Estimates, from a fitted model

Columns: ML-estimated band gap [eV]; ML-estimated Debye temperature [K]; ML-estimated thermal conductivity [W/(m K)]; ML-estimated bulk modulus [GPa]
Ba2ScSbS6, 1.79 267 0.8 52
lead bromide PbBr3 (space group R-3, rhombohedral), 2.33 108 0.50 16
lutetium dysprosium tantalum oxide LuDyTa2O8, 4.94 395 2.5 170
CdSe0.8O0.2, 1.57 181 2.7 58
Li1.95Na0.05NiSn3S8, 1.33 290 1.2 50
vanadium tungsten oxide V2W3O11, 1.28 398 5.4 120
Eu10SiBe3O20, 3.26 388 3.7 140
BeF0.1Cl1.9, 8.09 244 2.4 14
ZnH10V4S2, 1.66 456 3.0 58
Al2SnSe, 1.51 296 7.8 56
Sb4O5, 3.05 262 3.0 29
barium vanadium fluoride BaVF7, 3.91 288 1.4 40
Mg1.3Sr0.7InSbO6, 3.96 510 3.6 160
barium yttrium niobium oxide Ba3YNb3O12, 4.03 405 1.0 120
B4AsF9, 5.96 191 1.9 7.9
Cs2KVCl6, 2.55 171 0.78 18
CsAlSiS4, 4.42 219 1.3 19
Sr1.98Ca0.02NiMoO6, 2.09 431 2.8 150
Ti0.6Co1.4CuS4, 0.18 368 2.2 100
KSb6F25, 4.67 229 1.4 21
KGePS4, 2.79 209 1.3 16
Rb1.54Cu1.32Ti6.68O16, 2.18 489 2.2 120
potassium manganese hydride K2MnH9 (space group P-62m, hexagonal), 3.65 352 2.3 19
LaGdAs2O8, 5.49 400 4.0 130
Hg7.5As3.4P0.6Cl6, 1.90 135 0.47 31
In3As1.94P0.06Sb, 0.17 230 5.9 56
K3In2I6F3, 2.70 124 0.58 14
K2FeSn0.04Ge2.96Se8, 1.83 175 0.8 21
Ho2CN2O2, 4.73 311 5.5 130
RbEuGeS4, 1.74 198 1.3 27
FeAsSe2.4S0.6, 0.89 202 2.3 28
lithium gallium bromide LiGaBr4 (space group P21/c, monoclinic), 4.80 152 0.9 13